Estimates, from a fitted model

Columns: ML-estimated volume per atom V₀ [Å³]; ML-estimated bulk modulus K [GPa]; ML-estimated melting point [K]; ML-estimated enthalpy of formation [eV/atom]; ML-estimated shear modulus [GPa]
ZnC2(SN)2: 18.6 14 560 0.04 8.8
Al3FeH4C3Br: 12.7 41 1100 -0.36 26.4
Mn3HClO3: 13.1 59 1200 -1.78 27.0
SrCe2PdS5: 23 72 1700 -1.97 32.4
NaH5SeN4 (#14): 11.5 14 410 -0.05 7.8
Cs5V5ZnCl6O13: 22 21 810 -2.25 10.4
Ce3ScGeSeO7: 15.3 120 2100 -3.33 54
CoS6O13 (#148): 14.6 22 510 -1.20 13.5
Ba4C2N4F5 (P-421c): 17.3 51 1200 -2.34 18.8
Tl6MnS4 (#186): 27 25 780 -0.46 9.9
Na2ZnH12S2O14: 9.6 30 590 -1.39 14.3
Ga2Hg2Se3O2 (P-3m1): 22 45 1000 -0.87 19.9
HoPt4Ni3O12: 10.7 200 1600 -1.22 73
SrLu6Ge7O24: 13.2 140 1900 -2.87 55
SrFe2B2: 14.4 90 1600 -0.22 57
GaSe2O4: 14.7 34 820 -1.26 20.2